Every entry in this file is a machine-learned estimate of what the listed functional would return, not a calculated or measured result. Some random noise has been added.

ML-predicted DFT-HSE06 | the defect in Si made by adding the ruthenium interstitial to the C4V cluster (remark: all defects neutral) | incremental interstitial binding energy | 1.1 eV
Our ML-predicted DFT-HSE06 estimate of the neutral-interstitial binding energy for the cobalt interstitial attached to the S3V cluster in diamond cubic Si (Fd-3m) is 1.68 eV.
For a complex of an interstitial Fe atom and a missing In atom in InP (indium phosphide), the association energy (positive means attraction) for neutral defects expected from ML-predicted DFT-HSE06 is 4.3 eV.
The ML-predicted DFT-HSE06 result for the capture energy (drop in energy on adding one neutral interstitial to the neutral cluster) of the complex formed when tungsten at an interstitial site joins the S2V cluster in diamond-cubic Ge (Fd-3m) is 2.2 eV.
According to ML-predicted DFT-HSE06, the incremental interstitial binding energy for an extra hafnium atom between lattice sites bound to the dopant-decorated vacancy Mg3V in diamond-cubic Ge (Fd-3m) (remark: all defects neutral) equals 2.6 eV.
In the ML-predicted DFT-r2SCAN description of the Cd(0001)/SnO(001) junction incorporating boron at 0.80 monolayer coverage (remark: not checked against measurements), the relaxed interfacial work of separation is 0.32 J/m².
We consider interstitial Li next to interstitial Ru in diamond-cubic Ge (Fd-3m), for which the ML-predicted DFT-HSE06 pair binding energy (neutral defects, isolated defects minus complex) is 1.5 eV.
For Re(0001) on YVO4(100) with 13.5 atoms of carbon per square nanometre between them (remark: this method failed a lab check: a work of adhesion's change between two substrates), we find the ML-predicted r²SCAN+rVV10 relaxed separation work (lower of the values for leaving the impurity on the film or on the substrate) to be 0.5 J/m².
The relaxed separation work obtained with ML-predicted r²SCAN+rVV10 for the Al3Sc(111)/VSi-terminated V3Si(001) junction incorporating chlorine at an areal density of 2.3 nm^-2 (remark: this method has passed no lab check, and failed one on pairs that react) is about 1.6 J/m².
The ML-predicted r²SCAN+rVV10 result for the relaxed work of adhesion of the TiN(001)/baddeleyite-type HfO2(111) interface with sulfur at an areal density of 9.2 nm^-2 (remark: this method failed a lab check: a work of adhesion's change between two substrates) is 0.24 J/m².
In ML-predicted DFT-HSE06, the complex binding energy for neutral pair from neutral constituents (positive means attraction) associated with a carbon–lithium defect pair (C_O–Li_i) in rutile SnO2 (P4_2/mnm) is about 1.2 eV.
Using ML-predicted r²SCAN+rVV10, we find that the relaxed interfacial work of separation for the Pt(001)/GaPO4(01-12) interface after the addition of oxygen at 0.88 monolayer coverage (remark: this method failed a lab check: a work of adhesion's change between two substrates) is about 0.6 J/m².
The short answer is that the ML-predicted DFT-HSE06 binding energy (positive if they attract) (between neutral defects) for the Li_i–Sc_Mo complex in 2H-molybdenum disulfide is 1.04 eV.
Question: For the interface between In(101) and YAlO3(100) containing nitrogen at a coverage of 1/3 ML (remark: not checked against measurements), what is the relaxed separation work (lower of the values for leaving the impurity on the film or on the substrate) in ML-predicted DFT-r2SCAN? Answer: 1.1 J/m².
Next is the complex formed when an extra hafnium atom between lattice sites joins the vacancy-dopant cluster In4V in diamond cubic Si (Fd-3m, cubic), where ML-predicted DFT-HSE06 puts the incremental binding energy (separate cluster and interstitial minus the combined complex, all neutral) at 1.29 eV.
